Estimates for ideal, clean interfaces

Pt3Sn(111) on top of N-terminated Ta2N(−12−11) | ML-predicted r2SCAN+rVV10 (remark: this method has passed no lab check, and failed one on pairs that react) | work of separation (WoS) 3.2 J m⁻²
cubic NbO(100)/cubic YPt3(100) interface | ML-predicted r2SCAN+rVV10 | work of interfacial separation 5.1 J m⁻²
phase III KNO3(11-20)/tetragonal Ba2SnO4(001) interface | ML-predicted r2SCAN+rVV10 | work of interfacial separation 0.38 J m⁻²
orthorhombic YBO3(100)/zircon-type HfSiO4(101) interface | ML-predicted r2SCAN+rVV10 | work of interfacial separation 2.36 J m⁻²
tetragonal MoSi2(001)/rhombohedral CaCN2(11-20) interface | ML-predicted r2SCAN+rVV10 (remark: this method failed a lab check: work of separation) | work of interfacial separation 1.09 J m⁻²
cubic NbC(100)/tetragonal SnF4(001) interface | ML-predicted r2SCAN+rVV10 (remark: this method failed a lab check: work of separation) | work of interfacial separation 0.79 J m⁻²
orthorhombic TiSi(210)/tetragonal NbP(001) interface | ML-predicted r2SCAN+rVV10 | work of interfacial separation 3.65 J m⁻²
Fm-3m Ir(100) on Pnma YCuS2(101) | ML-predicted r2SCAN+rVV10 (remark: this method failed a lab check: work of separation) | work of interfacial separation 2.36 J m⁻²
antifluorite Ir2P(110)/monoclinic Sr2B2O5(001) interface | ML-predicted r2SCAN+rVV10 (remark: this method failed a lab check: work of separation) | work of interfacial separation 1.06 J m⁻²
hexagonal TiSe(10-10)/trigonal Co2AlSi2(11-20) interface | ML-predicted r2SCAN+rVV10 | work of interfacial separation 1.71 J m⁻²
monoclinic Ta2Se3(10-1)/cubic MgAu(100) interface | ML-predicted r2SCAN+rVV10 | work of interfacial separation 1.22 J m⁻²
P63/mmc Sr(0001) on I4/mcm Nb5Si3(100) | ML-predicted r2SCAN+rVV10 | work of interfacial separation 1.88 J m⁻²
Pm-3m LiTl(111) on Pm-3m HoRh(110) | ML-predicted r2SCAN+rVV10 | work of interfacial separation 1.76 J m⁻²
pyrite-type CuS2(100)/kesterite Cu2ZnGeTe4(001) interface | ML-predicted r2SCAN+rVV10 (remark: this method failed a lab check: work of separation) | work of interfacial separation 0.67 J m⁻²
Fm-3m TbAs(100) on Imm2 Cu2GeTe3(010) | ML-predicted r2SCAN+rVV10 | work of interfacial separation 0.58 J m⁻²
hexagonal Ti(0001)/pyrite-type RuTe2(111) interface | ML-predicted r2SCAN+rVV10 (remark: this method failed a lab check: work of separation) | work of interfacial separation 3.36 J m⁻²
cubic DyH2(111)/tetragonal CsN3(112) interface | ML-predicted r2SCAN+rVV10 (remark: this method failed a lab check: work of separation) | work of interfacial separation 0.56 J m⁻²
hexagonal TaS2(0001)/cubic Rb2PbCl6(111) interface | ML-predicted r2SCAN+rVV10 (remark: this method failed a lab check: work of separation) | work of interfacial separation 0.22 J m⁻²
I4/mmm Pt2Si(101) on Pm-3m VIr3(111) | ML-predicted r2SCAN+rVV10 | work of interfacial separation 3.41 J m⁻²
Im-3m Nb(110) on Pnma CaSnO3(001) | ML-predicted r2SCAN+rVV10 (remark: this method failed a lab check: work of separation) | work of interfacial separation 4.01 J m⁻²
cubic CdSe(110)/rock-salt NaI(100) interface | ML-predicted r2SCAN+rVV10 | work of interfacial separation 0.2 J m⁻²
Pm-3m TmAu(111) on Im-3m Cr(111) | ML-predicted r2SCAN+rVV10 | work of interfacial separation 2.81 J m⁻²
cubic Ba3SnO(110)/bcc Li(100) interface | ML-predicted r2SCAN+rVV10 | work of interfacial separation 0.8 J m⁻²
α-Mg3Sb2(0001)/rhombohedral BiI3(0001) interface | ML-predicted r2SCAN+rVV10 | work of interfacial separation 0.47 J m⁻²